# Properties predicted by machine learning (not simulated directly)

Calculations on amorphous SiO2/HfO2 with an oxide layer of 75% Ag and 25% Sr with ML-r2SCAN (remark: a learned potential made the glass; this method failed a lab check; the HfO2 is largely crystalline) yield a threshold shift of -1.058 V.
Calculations on tetragonal Au₂CaO₄ in I4₁/amd with ML-r2SCAN+U yield a hole mass of 2.63 m_e.
Calculations on tetragonal Fe₆GaBa₃B₅C₃ in I4/m with ML-r2SCAN yield a plasma frequency of 1.41 eV.
With ML-HSE06, we obtain for monoclinic Sn₂TeS₃ in C2/m a predicted band gap of 1.00 eV.
Calculations on the SrHfO₃/Ba₀.₅Ca₀.₅TiO₃ heterojunction, (001) orientation, at the in-plane lattice constant of SrHf₀.₅Ti₀.₅O₃ with an ML model of a dielectric-dependent hybrid+SOC (remark: this method failed a lab check) yield a hole barrier from the first layer into the second of -0.75 eV.
Calculations on cubic Cu₃Au (100) grown on tetragonal AgInTe₂ (001) with ML-r2SCAN+rVV10 (remark: this method failed a lab check) yield a work of separation of 1.82 J/m².
With ML-r2SCAN, we obtain for V3Mg2ZrS8 in R-3m (remark: without LO-TO splitting) a top optical phonon of 384 cm⁻¹.
Calculations on antisite N on the Ge sublattice in orthorhombic magnesium germanium nitride (MgGeN₂) in Pna2₁ (in the growth that favours it most) with ML-r2SCAN with HSE06 band edges (remark: further charges may be stable) yield a formation energy with Fermi level in mid gap of 8.16 eV.